Output of a DFT surrogate for known or invented materials (not first-principles results):

With ML-r2SCAN with HSE06 band edges, we obtain for Sc_Ag in Cs2AgScF6 in Fm-3m, cubic (remark: further charges may be stable) a (-/0) charge transition level above the VBM of 5.1 eV. Calculations on the InxAl1−xP (x = 0.5)/AlxGa1−xAs (x = 0.75) heterojunction, (001) orientation, at the in-plane lattice constant of GaAs with ML-HSE06+SOC (remark: this method failed a lab check) yield a valence band offset of In0.5Al0.5P with respect to Al0.75Ga0.25As of -0.4 eV. Calculations on N15H14O2S in P-1, triclinic with ML-r2SCAN+rVV10 yield an effective hole mass of 15 m₀. Calculations on neutral V_Pt in ErPt2Si in Pnma, orthorhombic (Pt-rich growth conditions) with ML-DFT-r2SCAN yield a defect formation energy of 2.1 eV. Calculations on a-TiAlLaOx (Ti:Al:La = 74:16:10) with ML-r2SCAN with HSE06's shift (remark: a learned potential made the glass; this method failed a lab check) yield a predicted Tauc band gap of 4.1 eV. Calculations on Th on Sn's site in Nb2NiRuSn2 in I-42d with ML-DD-RSH-CAM (remark: further charges may be stable) yield a (-/0) charge transition level above the VBM of 0.5 eV. Calculations on the β-Al0.5In0.25Ga1.25O3/β-Al1.5In0.25Ga0.25O3 heterojunction, (001) orientation, at the in-plane lattice constant of β-Al0.75Ga1.25O3 with an ML model of a dielectric-dependent hybrid+SOC (remark: this method failed a lab check) yield a valence band offset of β-Al0.5In0.25Ga1.25O3 with respect to β-Al1.5In0.25Ga0.25O3 of 0.4 eV. Calculations on CaBrB2 in C2/m with ML-DFT-r2SCAN yield an effective hole mass of 1.4 m₀. With ML-DFT-r2SCAN, we obtain for the (100) surface of Rb2LiAsO3 in P21/m an ionization energy of 3.5 eV. Calculations on the (101) surface of TaNb4C5 in Immm with ML-RPBE yield a DFT (RPBE) adsorption energy for H* of 0.1 eV. Calculations on CaAlFeO4 in R3m, rhombohedral with ML-DFT-r2SCAN yield an ε_s of 13. Calculations on a film of Hf2Cu on GaN(10-10) with ML-DFT-r2SCAN yield an interface energy of -0.9 J/m².